Estimates, from a fitted model

Table. ML-estimated bulk modulus [GPa].
Dy0.2Tm0.8, 43.7
Sc2Se3, 56
Ag6BiSe6 (Pnma, No. 62), 48.0
Mn2AlSbO6, 185
Te0.7O0.3, 24.9
Cs2BiP2O10, 26.4
Rb1.6Cs0.4SeBr6, 14.8
SiHgN2, 158
Ni0.92Fe0.08O, 194
InB2Pd2, 162
Ni0.75Cd0.25O, 172
KCl3, 11.1
EuMoO4, 89
V0.97Sb1.96P0.04, 88
Be0.95Cr0.05, 135
KIn(SiO3)2, 86
Ti3Si0.8Ge0.2C2 (P6_3/mmc, No. 194), 180
Sr2TiCoO6, 160
RbMn2FeH7, 35.0
Ba0.9SiFe1.1O4, 88
Cd2AlO4, 148
BaYb6H8O14, 96
Mg2GeS4 (Pnma, No. 62), 55
Ge0.74Sn0.26, 67
C2S3Si0.08N1.92 (Pnma, No. 62), 7.9
CaPt3 (Pm-3m, No. 221), 168
Ba0.42Ni4Sb11.5Sn0.5, 83
Ba0.5Eu0.5O, 86
NdCo3C, 153
Ir7Zn, 316
SiAs2O7, 83
Sc3Fe, 70